# Machine-learning estimates for possibly hypothetical materials (not simulated directly)

At the ML-r²SCAN level, Zr6AsS4 (P-62m) shows an elastic anisotropy (universal index) of 0.50.

At the ML-r²SCAN level, niobium tungsten boride (NbWB3) (Cmcm) shows an elastic anisotropy (universal index) of 0.162.